Q: What does ML-r²SCAN+rVV10 give for P and Mn on each other's sites in Mn7P4 [P-6m2] (charge: 0)?
A: The formation energy of a pair of neighbouring anti-site defects is 3.02 eV.

Q: What does ML-r²SCAN+rVV10 with HSE06 band edges give for a R3c LiTaO₃(112̄0)/I4/mmm K₂HgO₂(101) stack?
A: The VBM of LiTaO₃ relative to K₂HgO₂ is -1.63 eV.

Q: What does ML-r²SCAN on a learned potential's paths give for diffusion of interstitial Hg in K₂SrHgSbAs [Pmc2₁] (ion charge: 2, path: the easiest)?
A: The activation energy for migration is 0.35 eV.

Task: estimate the ML-HSE06 result for NiZnF5 [Pca21].
Answer: predicted VBM–CBM gap 2.70 eV